Predictions of a model fitted to DFT for possibly hypothetical materials (not simulated directly):

| formula | space group | case | theory | remark | result |
|---|---|---|---|---|---|
| a-Si₀.₈Nd₀.₂O₁.₉ in contact with SiGe | - | - | ML-r2SCAN with hybrid band edges | a learned potential made the glass; this method failed a lab check; 4f levels left out | conduction band offset (insulator relative to the semiconductor) 3.12 eV |
| Rh₅PbGe | P4/mmm | - | ML-r2SCAN | - | plasma frequency 4.34 eV |
| ordered IrSn₁.₇₅Ge₀.₂₅ | P-3m1 | - | ML-r2SCAN | - | elastic shear modulus 37.4 GPa |
| GaZn | Pm-3m | - | ML-r2SCAN | - | bulk modulus K 72 GPa |
| In4Co4As2Se9 | R3m | - | ML-r2SCAN | - | plasma frequency 0.64 eV |
| KHF2 | C2/m | - | ML-r2SCANh | without LO-TO splitting | top zone-centre optical mode 1805 cm⁻¹ |
| Mg₈PbNi₇F₃₂ | Cmmm | - | ML-PBEsol | - | bulk modulus K 98 GPa |
| BaTb2Se4 | Pnma | neutral Se vacancy, Se-rich | ML-r2SCAN | - | formation energy 4.51 eV |
| Sc5GaCo3B2Rh3 | P4mm | - | ML-PBEsol | - | intrinsic resistivity at 300 K 20.4 μΩ·cm |
| RbBaTiTaO6 | Cmc21 | - | ML-DD-r2SCANH with spin-orbit coupling | - | predicted bandgap 4.19 eV |
| non-crystalline Zr₉₇N₃ (density 2.336 g/cm³) | - | - | ML-r2SCAN+rVV10 | a learned potential made the glass | modulus of elasticity 75 GPa |
| calcium dialuminate | C2/c | at T = 300 K | ML-r2SCAN | - | phonon thermal conductivity of the isotopically pure crystal 9.8 W/(m K) |